Surrogate-model predictions

compound	symmetry	case	theory	result
h-boron nitride	-	vacancy-I pair (VN–IN)	surrogate HSE06 hybrid DFT	binding energy (positive if they attract) (I_N(0) + v_N(0) → I_N–v_N(0)) 2.43 eV
diamond cubic Si	Fd-3m	Bi on Si's site next to Pd on Si's site	ML-HSE06 hybrid DFT	binding energy (positive if they attract) (Fermi level at mid-gap) 0.28 eV
zinc blende SiGe	F-43m	F-C pair (FGe–CSi), chemically ordered alloy	surrogate HSE06 hybrid DFT	binding energy (positive if they attract) (C_Si(0) + F_Ge(-1) → C_Si–F_Ge(-1)) 0.93 eV
3C-carborundum	-	H-N pair (H<sub>i</sub>–N<sub>Si</sub>)	ML-estimated HSE06 hybrid DFT	binding energy (positive if they attract) (N_Si(0) + H_i(+1) → N_Si–H_i(+1)) 1.74 eV
α-aluminium oxide	-	Sr-Mg pair (SrAl–MgAl)	estimated HSE06 hybrid DFT	binding energy (positive if they attract) (Mg_Al(-1) + Sr_Al(+1) → Mg_Al–Sr_Al(0)) 0.87 eV
wurtzite GaN	P63mc	Mg on Ga's site next to interstitial H	surrogate HSE06 hybrid DFT	binding energy (positive if they attract) (Fermi level at mid-gap) 1.12 eV
Si2N2O	Cmc21	C on O's site next to interstitial Li	estimated HSE06 hybrid DFT	binding energy (positive if they attract) (C_O(+1) + Li_i(+1) → C_O–Li_i(+2)) -0.58 eV
wurtzite AlN	P63mc	Br on N's site next to a vacancy of Al	ML-HSE06 hybrid DFT	binding energy (positive if they attract) (Br_N(+1) + v_Al(-3) → Br_N–v_Al(-2)) 3.95 eV
monoclinic hafnium dioxide	P2<sub>1</sub>/c	Cr-N pair (Cr<sub>i</sub>–N<sub>O</sub>)	ML-HSE06 hybrid DFT	binding energy (positive if they attract) (Fermi level at the host's own trapped hole's level) -3.06 eV
bixbyite In2O3	Ia-3	F on O's site next to interstitial Cl	ML-HSE06 hybrid DFT	binding energy (positive if they attract) (Fermi level at the host's own trapped hole's level) -0.25 eV
low quartz (silicon(IV) oxide)	-	Nb-Mg pair (NbSi–MgSi)	ML-HSE06 hybrid DFT	binding energy (positive if they attract) (between neutral defects) 4.24 eV
antiferrodistortive strontium titanium oxide	-	Zn-Li pair (ZnSr–LiTi)	surrogate HSE06 hybrid DFT	binding energy (positive if they attract) (Li_Ti(-1) + Zn_Sr(+1) → Li_Ti–Zn_Sr(0)) 0.49 eV
cubic scandium(III) oxide	-	Cu-K pair (Cu<sub>i</sub>–K<sub>Sc</sub>)	estimated HSE06 hybrid DFT	binding energy (positive if they attract) (K_Sc(-1) + Cu_i(+2) → K_Sc–Cu_i(+1)) 1.11 eV
germanium	-	C-Ta pair (C<sub>i</sub>–Ta<sub>Ge</sub>)	surrogate HSE06 hybrid DFT	binding energy (positive if they attract) (Fermi level at the valence band's top) 0.45 eV
cubic zinc(II) sulfide	-	Cl-Fe pair (Cl<sub>i</sub>–Fe<sub>Zn</sub>)	ML-estimated HSE06 hybrid DFT	binding energy (positive if they attract) (Fe_Zn(0) + Cl_i(+1) → Fe_Zn–Cl_i(+1)) 0.46 eV
HfSiO4	I41/amd	Al on Si's site next to Cl on O's site	ML-estimated HSE06 hybrid DFT	binding energy (positive if they attract) (Al_Si(+1) + Cl_O(+2) → Al_Si–Cl_O(+3)) 1.21 eV
zinc telluride	-	Y-Al pair (YZn–AlZn)	estimated HSE06 hybrid DFT	binding energy (positive if they attract) (Fermi level at the conduction band's bottom) 0.44 eV
2H-molybdenum(IV) sulfide	P6<sub>3</sub>/mmc	Hf-As pair (HfMo–AsS)	ML-HSE06 hybrid DFT	binding energy (positive if they attract) (As_S(0) + Hf_Mo(0) → As_S–Hf_Mo(0)) 0.43 eV
gallium monoarsenide	-	W-La pair (WGa–LaGa)	surrogate HSE06 hybrid DFT	binding energy (positive if they attract) (Fermi level at mid-gap) 0.18 eV
zirconium(IV) silicate	I4<sub>1</sub>/amd	Y-Be pair (YZr–BeSi)	ML-HSE06 hybrid DFT	binding energy (positive if they attract) (Be_Si(+1) + Y_Zr(-1) → Be_Si–Y_Zr(0)) 0.81 eV
rutile GeO2	P42/mnm	Ca on Ge's site next to Hf on Ge's site	ML-estimated HSE06 hybrid DFT	binding energy (positive if they attract) (between neutral defects) 0.35 eV
2H-WS2	P63/mmc	Nb on W's site next to Si on S's site	ML-HSE06 hybrid DFT	binding energy (positive if they attract) (between neutral defects) 0.2 eV
CuAu-type InGaAs<sub>2</sub>	-	Li-Ca pair (LiGa–CaGa), chemically ordered alloy	surrogate HSE06 hybrid DFT	binding energy (positive if they attract) (Fermi level at mid-gap) -0.18 eV
InGaZnO4	P2/m	Cd on Zn's site next to Ti on Ga's site, an ordered alloy	estimated HSE06 hybrid DFT	binding energy (positive if they attract) (Fermi level at the valence band's top) -0.1 eV